ML-HSE06 gives BaSrYRuF$_{10}$ (space group Cmm2) an ε$_∞$ of 2.32. ML-r²SCAN gives Cs$_3$GaV$_2$O$_8$ (space group P2$_1$) an enthalpy of formation of -2.44 eV atom⁻¹.